Estimates from a network trained on simulations for known or invented materials (not first-principles results).

With ML-r2SCAN meta-GGA, we obtain for the (100) surface of CuS2 [Pnnm] an isotropic part of the surface stress tensor (positive for tension) of 1.52 N/m. With ML-r2SCAN meta-GGA, we obtain for the (10-12) facet of Pt$_{2}$ZrGa [P6$_{3}$/mmc, no. 194] an isotropic part of the surface stress tensor (positive for tension) of 1.15 N/m. Calculations on the (10-10) facet of EuMnSn [P6$_{3}$mc, no. 186] with ML-r2SCAN meta-GGA yield an isotropic part of the surface stress tensor (positive for tension) of 0.11 N/m. With ML-r2SCAN meta-GGA, we obtain for the (010) facet of Be$_{5}$B$_{6}$ [Cmmm, no. 65] an isotropic part of the surface stress tensor (positive for tension) of 3.08 N/m. Calculations on the (10-1) facet of Ba$_{2}$CuMnAl$_{2}$F$_{14}$ [P2$_{1}$, no. 4] with ML-r2SCAN+U yield an isotropic part of the surface stress tensor (positive for tension) of 0.82 N/m. Calculations on the (10-11) facet of RbInSe$_{2}$ (rubidium indium diselenide) [R-3m, no. 166] with ML-r2SCAN+rVV10 yield an isotropic part of the surface stress tensor (positive for tension) of 0.34 N/m. Calculations on the (110) facet of RbHoMo$_{2}$O$_{8}$ [C2/c, no. 15] with ML-r2SCAN meta-GGA yield an isotropic part of the surface stress tensor (positive for tension) of 0.69 N/m. Calculations on the (101) facet of MnPt$_{4}$Al$_{5}$ [P4/mmm, no. 123] with ML-r2SCAN meta-GGA yield an isotropic part of the surface stress tensor (positive for tension) of 2.22 N/m. With ML-r2SCAN meta-GGA, we obtain for the (210) facet of MgPtZn [Pnma, no. 62] an isotropic part of the surface stress tensor (positive for tension) of 1.50 N/m. With ML-r2SCAN meta-GGA, we obtain for the (110) facet of BaTe$_{2}$S$_{4}$ [I4/mmm, no. 139] an isotropic part of the surface stress tensor (positive for tension) of 0.19 N/m. Calculations on the (111) facet of ZrRu$_{3}$C [Pm-3m, no. 221] with ML-r2SCAN meta-GGA yield an isotropic part of the surface stress tensor (positive for tension) of 1.82 N/m. Calculations on the (011) facet of BiVF$_{6}$ [P-1, no. 2] with ML-r2SCAN+U yield an isotropic part of the surface stress tensor (positive for tension) of 0.18 N/m. Calculations on the (20-1) surface of CrUF6 [C2/m] with ML-r2SCAN+U yield an isotropic part of the surface stress tensor (positive for tension) of 0.42 N/m. With ML-r2SCAN meta-GGA, we obtain for the (0001) surface of Fe3GaAl [R-3m] an isotropic part of the surface stress tensor (positive for tension) of 1.43 N/m. With ML-r2SCAN meta-GGA, we obtain for the (001) surface of MgNi2 [Immm] an isotropic part of the surface stress tensor (positive for tension) of 1.45 N/m. With ML-r2SCAN meta-GGA, we obtain for the (101) facet of HfCoGe [Pnma, no. 62] an isotropic part of the surface stress tensor (positive for tension) of 0.92 N/m. With ML-r2SCAN meta-GGA, we obtain for the (201) surface of SiRu2Au2 [P4/mbm] an isotropic part of the surface stress tensor (positive for tension) of 2.89 N/m. Calculations on the (100) facet of K$_{2}$PbNi(NO$_{2}$)$_{6}$ (potassium lead hexanitronickelate(II)) [Fm-3, no. 202] with ML-r2SCAN+U yield an isotropic part of the surface stress tensor (positive for tension) of 0.17 N/m. Calculations on the (001) facet of Cu$_{2}$RuSiTe$_{3}$S [Cm, no. 8] with ML-r2SCAN meta-GGA yield an isotropic part of the surface stress tensor (positive for tension) of 0.21 N/m. With ML-r2SCAN+U, we obtain for the (010) facet of NaNiMn$_{12}$Fe$_{3}$W$_{6}$O$_{36}$ [P1, no. 1] an isotropic part of the surface stress tensor (positive for tension) of 0.42 N/m. Calculations on the (130) facet of CaLaGa$_{3}$ [Cmcm, no. 63] with ML-r2SCAN meta-GGA yield an isotropic part of the surface stress tensor (positive for tension) of 0.55 N/m. With ML-r2SCAN meta-GGA, we obtain for the (010) facet of BaAg$_{6}$O$_{4}$ [Pnna, no. 52] an isotropic part of the surface stress tensor (positive for tension) of 0.17 N/m. Calculations on the (100) facet of LaSeH [P4/nmm, no. 129] with ML-r2SCAN meta-GGA yield an isotropic part of the surface stress tensor (positive for tension) of 0.55 N/m. Calculations on the SmMg2B2(1 1 1) surface [Fddd] with ML-r2SCAN meta-GGA yield an isotropic part of the surface stress tensor (positive for tension) of 0.74 N/m. Calculations on the (001) facet of CaZn$_{2}$Ga$_{2}$ [I4/mmm, no. 139] with ML-r2SCAN meta-GGA yield an isotropic part of the surface stress tensor (positive for tension) of 0.16 N/m. Calculations on the (110) surface of CuTa2O6 [Imm2] with ML-r2SCAN meta-GGA yield an isotropic part of the surface stress tensor (positive for tension) of 0.79 N/m. Calculations on the (20-1) surface of CaAs3 [C2/m] with ML-r2SCAN+rVV10 yield an isotropic part of the surface stress tensor (positive for tension) of 0.38 N/m. Calculations on the (110) facet of Ca$_{14}$Zn$_{7}$As$_{7}$H$_{14}$C$_{6}$N$_{11}$ [C2/m, no. 12] with ML-r2SCAN+rVV10 yield an isotropic part of the surface stress tensor (positive for tension) of 0.25 N/m. With ML-r2SCAN meta-GGA, we obtain for the (100) facet of Sr$_{2}$O(SO$_{4}$) [C2/m, no. 12] an isotropic part of the surface stress tensor (positive for tension) of 0.32 N/m. With ML-r2SCAN meta-GGA, we obtain for the (210) surface of BaTiSi2O7 [P4bm] an isotropic part of the surface stress tensor (positive for tension) of 0.82 N/m. With ML-r2SCAN meta-GGA, we obtain for the (101) facet of xenotime-type neodymium phosphate an isotropic part of the surface stress tensor (positive for tension) of 0.70 N/m. Calculations on the (103) facet of ordered CuGe$_{0.5}$Sn$_{0.5}$S$_{2}$ [P-42m, no. 111] with ML-r2SCAN meta-GGA yield an isotropic part of the surface stress tensor (positive for tension) of 0.34 N/m.